Estimates, from a fitted model

Columns: ML-estimated band-gap energy [eV]; ML-estimated volume per atom V₀ [Å³]; ML-estimated modulus of compression [GPa]
CuLa₂RbS₄: 2.16, 25.9, 48.2
Zr₀.₉₇Co₀.₀₃O₂: 4.72, 11.35, 185
LiLaMn3Sb6S14: 1.36, 22.7, 38.9
As₀.₁₅P₀.₈₅: 0.20, 19.90, 27.9
Ca₁₀Ge₁₆Fe₆O₅₁: 2.93, 12.31, 111
La₂MnNi₀.₅Cu₀.₅O₆: 1.16, 11.64, 150
RbNa₀.₀₆Li₀.₉₄O: 3.56, 17.19, 32.7
SrH₉Mn₀.₂Re₀.₈: 3.24, 9.50, 27.5
Ni0.08Hg0.92S: 1.51, 23.4, 46.8
Cs3BiSbBr9 (space group P-3m1): 2.40, 38.6, 13.7
Si₀.₉₄Ge₀.₀₆O₂: 8.08, 12.84, 44.0
Ti0.7Mg0.3O2: 3.27, 11.09, 168
Ni9Se5Pb6O30: 2.87, 13.14, 78
Ba₀.₂₅Ca₀.₂₅TaO₃ (space group Pnma, No. 62): 3.87, 13.12, 150
NaRb₂SbO₄ (space group Cmc2₁, No. 36): 3.79, 17.95, 41.0
Zn₀.₃₃Mn₀.₆₇Nd₂Se₄: 1.68, 24.6, 61
TiO₁.₉₂S₀.₀₈ (space group Pbcn, No. 60): 2.69, 10.82, 197
In₀.₀₉TePb₀.₉₁: 0.35, 33.1, 39.6
K3B2PO7: 6.14, 13.92, 38.7
In₃LiK₂Se₆: 2.41, 28.8, 24.0
MnCl₃: 1.92, 23.1, 15.3
Na₃CdB₅O₁₀: 3.31, 11.45, 48.8
BiCuNb0.2Se6V1.8: 0.49, 22.7, 40.8
Cd₅ZnSe₆: 1.81, 27.2, 54